Estimated by a model fitted to DFT

surrogate HSE06 hybrid DFT predicts that Lu_C–Te_C in 4H-carborundum in P63mc has an E_bind for (Lu_C–Te_C)^••• from Lu_C^• + Te_C^•• (positive means attraction) of 0.13 eV.
ML-HSE06 hybrid DFT gives Si_Al–C_i in theta-aluminum(III) oxide in C2/m an E_bind for Fermi energy at the conduction band edge (positive means attraction) of 1.12 eV.
ML-HSE06 hybrid DFT gives In on Zr's site next to Nb on Zr's site in monoclinic ZrO2 in P21/c an E_bind for (In_Zr–Nb_Zr)′′ from In_Zr′ + Nb_Zr′ (positive means attraction) of -0.13 eV.
surrogate HSE06 hybrid DFT predicts that Ba on Hf's site next to La on Hf's site in monoclinic HfO2 in P21/c has an E_bind for neutral defects (positive means attraction) of 0.7 eV.
surrogate HSE06 hybrid DFT gives N_O–Y_Si in alpha-quartz silicon(IV) oxide in P3221 an E_bind for (N_O–Y_Si)^••• from N_O^• + Y_Si^•• (positive means attraction) of 3.13 eV.
surrogate HSE06 hybrid DFT predicts that Cu_i–Ni_i in diamond cubic elemental silicon has an E_bind for neutral defects (positive means attraction) of 0.18 eV.
ML-predicted HSE06 hybrid DFT predicts that In on Ga's site next to Se on O's site in β-Ga2O3 in C2/m has an E_bind for (In_Ga–Se_O)^× from In_Ga^× + Se_O^× (positive means attraction) of -0.1 eV.
estimated HSE06 hybrid DFT predicts that Zr_Ga–Na_i in wurtzite gallium mononitride has an E_bind for (Zr_Ga–Na_i)^•• from Zr_Ga^• + Na_i^• (positive means attraction) of -0.36 eV.
ML-predicted HSE06 hybrid DFT predicts that Zn on Al's site next to interstitial Be in wurtzite AlN in P63mc has an E_bind for (Zn_Al–Be_i)^• from Zn_Al′ + Be_i^•• (positive means attraction) of 1.76 eV.
ML-estimated HSE06 hybrid DFT gives v_In–O_i in indium gallium zinc oxide (InGaZnO4) in P2/m (compositionally ordered alloy) an E_bind for (v_In–O_i)′′ from v_In′′ + O_i^× (positive means attraction) of 1.64 eV.